Estimated by a model fitted to DFT

1. I4/mmm Pt2Si(112) on Fd-3m LaRu2(100): ML-predicted r2SCAN+rVV10 ideal work of separation 3.26 J m-2
2. ZrCoBi(110) with a monoclinic MoO₂(101̄) overlayer: ML-predicted r2SCAN+rVV10 (remark: this method failed a lab check: work of separation) ideal work of separation 2.05 J m-2
3. BaZrO₃(100) with a HfH₂(112) overlayer: ML-predicted r2SCAN+rVV10 (remark: this method failed a lab check: work of separation) ideal work of separation 1.72 J m-2
4. NbBO₄(110) with a HoTl(110) overlayer: ML-predicted r2SCAN+rVV10 (remark: this method failed a lab check: work of separation) ideal work of separation 1.8 J m-2
5. hexagonal GaN(101̄0) with an AgScO₂(112̄0) overlayer: ML-predicted r2SCAN+rVV10 ideal work of separation 2.18 J m-2
6. WO₃(001) with a RuAl(100) overlayer: ML-predicted r2SCAN+rVV10 (remark: this method failed a lab check: work of separation) ideal work of separation 1.59 J m-2
7. LiC(011) with a HfB₂(112̄0) overlayer: ML-predicted r2SCAN+rVV10 (remark: this method failed a lab check: work of separation) ideal work of separation 1.95 J m-2
8. Zn(0001)/spinel-type ZnAl₂O₄(001): ML-predicted r2SCAN+rVV10 (remark: this method failed a lab check: a work of adhesion's change between two substrates) ideal work of separation 0.48 J m-2
9. ZnTe(110) with a Ta₂Se₃(101̄) overlayer: ML-predicted r2SCAN+rVV10 (remark: this method failed a lab check: work of separation) ideal work of separation 0.24 J m-2
10. Pm-3m LuMg(100) on Pnma Sn2S3(001): ML-predicted r2SCAN+rVV10 (remark: this method failed a lab check: work of separation) ideal work of separation 4.52 J m-2
11. CaZnF₄(001) with a hexagonal GaN(112̄0) overlayer: ML-predicted r2SCAN+rVV10 ideal work of separation 2.03 J m-2
12. Immm CsS(101) on R-3m Sr3P2O8(01-12): ML-predicted r2SCAN+rVV10 ideal work of separation 0.74 J m-2
13. Mo(110)/aluminium diboride-type MgB₂(101̄1): ML-predicted r2SCAN+rVV10 (remark: this method has passed no lab check, and failed one on pairs that react) ideal work of separation 4.01 J m-2
14. CuGaS₂(101) with a hexagonal NbN(101̄1) overlayer: ML-predicted r2SCAN+rVV10 (remark: this method failed a lab check: work of separation) ideal work of separation 2.28 J m-2
15. Sr₃Sn₂O₇(100) with a Hf(0001) overlayer: ML-predicted r2SCAN+rVV10 (remark: this method failed a lab check: work of separation) ideal work of separation 1.56 J m-2
16. Si(110) with a CuAu(101) overlayer: ML-predicted r2SCAN+rVV10 (remark: this method failed a lab check: work of separation) ideal work of separation 2.5 J m-2
17. Cu₂GeTe₃(010) with a Cr₃C₂(001) overlayer: ML-predicted r2SCAN+rVV10 ideal work of separation 2.21 J m-2
18. Rb₂CaH₄(001) with an ε-GaSe(0001) overlayer: ML-predicted r2SCAN+rVV10 ideal work of separation 0.2 J m-2
19. FeSe₂(101) with a BiCuS₂(001) overlayer: ML-predicted r2SCAN+rVV10 ideal work of separation 0.47 J m-2
20. Sc₄C₃(110) with an ErMg(110) overlayer: ML-predicted r2SCAN+rVV10 (remark: this method failed a lab check: work of separation) ideal work of separation 2.57 J m-2
21. Fe(110) with a HfSi₂(021) overlayer: ML-predicted r2SCAN+rVV10 ideal work of separation 3.83 J m-2
22. Pd₂Si(0001) with a Hf₃Al₃C₅(0001) overlayer: ML-predicted r2SCAN+rVV10 ideal work of separation 3.41 J m-2
23. PbSb₂O₆(101̄1) with a t-HfO₂(100) overlayer: ML-predicted r2SCAN+rVV10 ideal work of separation 1.72 J m-2
24. Na(110)/MnP-type PtSi(011): ML-predicted r2SCAN+rVV10 (remark: this method has passed no lab check, and failed one on pairs that react) ideal work of separation 1.6 J m-2